Neural-network predictions for real and hypothetical materials (not calculations).

When LiNdP4O12 (C2/c) is calculated with ML-HSE06 (remark: 4f levels left out), the predicted E_gap is 7.94 eV.

When Ga2Ba3Te6 (C2/c) is calculated with ML-HSE06, the predicted E_gap is 1.88 eV.

When C2H6N10 (P-1) is calculated with ML-HSE06, the predicted E_gap is 5.34 eV.

When BiB3S6 (P1) is calculated with ML-DD-RSH-CAM with spin-orbit coupling, the predicted E_gap is 1.89 eV.